W(110) on SrHfO3(001) (orthorhombic perovskite structure); ML-r2SCAN+rVV10 (remark: this method failed a lab check); ideal work of separation: 2.01 J/m2
Pmmn CuTe(001) on P63mc GaN(11-20); ML-r2SCAN+rVV10 with HSE06 band edges (remark: this method failed a lab check); Schottky barrier Φn: 1.78 eV
Si0.625Ge0.34375Sn0.03125/SiGe (53.125% Ge) interface grown on Si0.65625Ge0.34375(001); ML-HSE06+SOC (remark: this method failed a lab check); conduction band offset Ec(Si0.46875Ge0.53125) − Ec(Si0.625Ge0.34375Sn0.03125): 0.09 eV
ZnPt11Si24 in P3, No. 143; ML-DFT (r2SCAN); estimated energy gap: 0.00 eV
Na2AgCuCO7P in P2_1/m, No. 11; ML-r2SCAN+U; bulk modulus: 61 GPa
hexagonal Mo2GaC (0001) with a hexagonal Hf (0001) overlayer; ML-r2SCAN+rVV10 (remark: this method failed a lab check); ideal work of separation: 5.24 J/m2
P16Si14.7O69.3 glass; ML-r2SCAN+rVV10 (remark: a learned potential made the glass); dens.: 2.40 g cm⁻³
RhZr6As in I4/mmm, No. 139; ML-DFT (r2SCAN); plasma frequency: 3.12 eV
Mo2ReVNb in P2_1/m, No. 11; ML-DFT (r2SCAN); formation energy per atom: -0.19 eV atom⁻¹
ZnSSe (68.75% Se)/Al0.5625Ga0.4375As0.6875P0.125Sb0.1875 interface grown on GaP(001); ML-HSE06+SOC (remark: this method failed a lab check); valence band offset Ev(ZnS0.3125Se0.6875) − Ev(Al0.5625Ga0.4375As0.6875P0.125Sb0.1875): -1.23 eV
Ni2PdCuN in P4/mmm; ML-DFT (r2SCAN); bulk modulus: 206 GPa
ordered CdSe0.25S0.75 in I-42m, No. 121; ML-HSE06+D3; formation energy per atom: -0.74 eV atom⁻¹